{"formula": "Mg2TaN3", "sg": "#36", "case": "W(Ta)", "xc": "ML-DD-RSH-CAM", "remark": "further charges may be stable", "charge-state transition level (0/+1) referenced to the VBM [eV]": 3.41}
{"formula": "MgGeAs2", "sg": "I-42d", "case": "Sb on Ge's site", "xc": "ML-DD-RSH-CAM", "remark": "further charges may be stable", "charge-state transition level (0/+1) referenced to the VBM [eV]": 1.57}